Estimates, from a fitted model

For each compound: ML-estimated fundamental gap [electron volts]; ML-estimated average atomic volume [Å³]; ML-estimated thermal conductivity [W/mK]; ML-estimated formation enthalpy [eV/at.]
lead tetrabromide (PbBr4) is 2.12 36.1 0.55 -0.56
Ba2Ga2S16Sn5Sr is 2.59 25.2 0.66 -1.09
Lu0.52Ho0.48VO4 is 3.67 13.08 6.5 -3.15
ScBi2ClO4 is 2.55 15.71 2.0 -2.15
H0.4Ga1.6 is 1.27 17.89 18 -0.01
CuTmBaS3 is 2.38 22.7 1.4 -1.95
BiCu2CsS3 is 1.31 24.3 0.38 -0.61
Na4.84TeFe0.16O6 is 2.80 12.20 2.9 -1.76
MgAg2SiS4 is 3.27 21.3 0.52 -0.81
CrB2Zn6O12 is 2.55 11.43 2.7 -2.00
Sr3Zn3Te1.98Se0.02O12 is 3.91 13.36 1.7 -2.17
BiAg2TlSe4 (I-42m, #121) is 0.42 25.9 0.37 -0.23
Cd0.01In0.99Sb0.99Te0.01 is 0.29 34.2 7.8 -0.14
MoBr is 1.68 24.1 2.8 -0.44
Cd4As2Cl3 is 1.91 25.6 1.0 -0.74
Ca2CuO2F2 is 2.21 12.54 5.7 -2.96
SiNiN2 is 2.23 9.63 25 -0.65
Ga0.04BP0.96 is 2.14 12.05 150 -0.53
Li3AsSe4 is 1.84 22.9 1.9 -0.81
Cd0.6Mg0.4Se is 2.63 27.1 2.9 -1.01
Sr6Lu2S3O18 is 6.48 13.90 1.4 -2.95
BaCo1.09Ir4.91O11 is 0.65 11.86 4.0 -1.19
Co0.95Rh0.05SiO3 is 3.64 10.71 4.1 -2.40
Br2CoO6 is 3.73 14.70 2.5 -0.27